Values estimated by a neural network for possibly hypothetical materials

According to an ML model of a dielectric-dependent hybrid+SOC, β-Al1.25In0.25Ga0.5O3/β-Al0.5In0.25Ga1.25O3 on β-Al1.5Ga0.5O3(010) (remark: this method failed a lab check) has a conduction band offset Ec(β-Al0.5In0.25Ga1.25O3) − Ec(β-Al1.25In0.25Ga0.5O3) of -0.55 eV.
At the ML model of the study of a defect (r²SCAN, against HSE06's band edges, with one trapped carrier's self-interaction removed) level, Na_Mg in MgCa2O3 (space group P-3m1) (remark: further charges may be stable) shows a defect formation energy E_f (EF at midgap, most favorable chemical potentials) of -1.02 eV.